Output of a DFT surrogate for possibly hypothetical materials (not simulated directly)

Calculations on Zn3Na6I8Cl4 (P-1) (300 K) with ML-r2SCAN+rVV10 yield a median heat-carrier speed of 1.27 km/s.

Calculations on neodymium scandate (P63cm) (300 K) with ML-DFT (r2SCAN) yield a median heat-carrier speed of 3.31 km/s.

With ML-DFT (r2SCAN), we obtain for La2SiO5 (Cmcm) (at 300 K) a median heat-carrier speed of 2.68 km/s.

With ML-DFT (r2SCAN), we obtain for Ag3Y4F18 (I-43m) (300 K) a median heat-carrier speed of 2.26 km/s.

With ML-DFT (r2SCAN), we obtain for Tm2ZnO4 (Fd-3m) (300 K) a median heat-carrier speed of 2.62 km/s.

With ML-r2SCAN+rVV10, we obtain for La3LiSbSe7 (P63) (at 300 K) a median heat-carrier speed of 1.81 km/s.

Calculations on W8AlY7O32 (Fmmm) (300 K) with ML-r2SCAN+U yield a median heat-carrier speed of 2.89 km/s.

With ML-DFT (r2SCAN), we obtain for BaAl2GeO6 (C2/c) (at 300 K) a median heat-carrier speed of 2.36 km/s.

With ML-r2SCAN+rVV10, we obtain for Na9Sr4Al7Te9Se10 (P1) (at 300 K) a median heat-carrier speed of 1.59 km/s.

Calculations on PZrTaO6 (P42nm) (300 K) with ML-r2SCAN+U yield a median heat-carrier speed of 2.95 km/s.

Calculations on C2H2O4·2H2O (P21/c) (300 K) with ML-DFT (r2SCAN) yield a median heat-carrier speed of 2.51 km/s.

With ML-DFT (r2SCAN), we obtain for Be2MgS3 (Imm2) (300 K) a median heat-carrier speed of 4.07 km/s.

With ML-r2SCAN+rVV10, we obtain for Hf8ThSe18 (R3c) (300 K) a median heat-carrier speed of 1.81 km/s.

Calculations on FeIn(BO3)2 (P-1) (at 300 K) with ML-r2SCAN+U yield a median heat-carrier speed of 3.69 km/s.

With ML-DFT (r2SCAN), we obtain for Ga2MnSe2O2 (P1) (300 K) a median heat-carrier speed of 2.25 km/s.

Calculations on Nb2PdYSe8 (P2/c) (300 K) with ML-DFT (r2SCAN) yield a median heat-carrier speed of 1.82 km/s.

Calculations on ZnMgTeS (P3m1) (300 K) with ML-DFT (r2SCAN) yield a median heat-carrier speed of 2.06 km/s.

Calculations on KBeAs (P4/nmm) (at 300 K) with ML-r2SCAN+rVV10 yield a median heat-carrier speed of 2.58 km/s.

With ML-DFT (r2SCAN), we obtain for MoRaO4 (I41/a) (300 K) a median heat-carrier speed of 1.86 km/s.

Calculations on Cu3In20NaSe16S16 (R3) (300 K) with ML-DFT (r2SCAN) yield a median heat-carrier speed of 1.68 km/s.

With ML-DFT (r2SCAN), we obtain for CsScSe2O8 (P-3) (300 K) a median heat-carrier speed of 1.87 km/s.

Calculations on SnSr2Te3F2 (Pnma) (300 K) with ML-DFT (r2SCAN) yield a median heat-carrier speed of 1.62 km/s.

Calculations on holmium chromite (Pnma) (300 K) with ML-r2SCAN+U yield a median heat-carrier speed of 3.16 km/s.

With ML-DFT (r2SCAN), we obtain for V4Ag2SrO12 (P4/nbm) (300 K) a median heat-carrier speed of 1.93 km/s.

Calculations on RuHgZnGdSr2O8 (P4/mbm) (300 K) with ML-DFT (r2SCAN) yield a median heat-carrier speed of 2.32 km/s.

With ML-DFT (r2SCAN), we obtain for Y2Zn(SO4)2(TeO3)2 (P-1) (at 300 K) a median heat-carrier speed of 2.41 km/s.

Calculations on RbGdMnSe3 (Cmcm) (at 300 K) with ML-r2SCAN+rVV10 yield a median heat-carrier speed of 1.55 km/s.

With ML-DFT (r2SCAN), we obtain for Li4Cs2O3 (I4/mmm) (300 K) a median heat-carrier speed of 2.46 km/s.

With ML-r2SCAN+rVV10, we obtain for Si3GeTe4S4 (P63mc) (300 K) a median heat-carrier speed of 1.68 km/s.

Calculations on Zr2UO2(PO4)2 (P-1) (at 300 K) with ML-DFT (r2SCAN) yield a median heat-carrier speed of 2.72 km/s.

Calculations on thallium arsenic selenide (R3m) (300 K) with ML-r2SCAN+rVV10 yield a median heat-carrier speed of 1.000 km/s.

Calculations on barium selenate (Ccc2) (300 K) with ML-DFT (r2SCAN) yield a median heat-carrier speed of 1.94 km/s.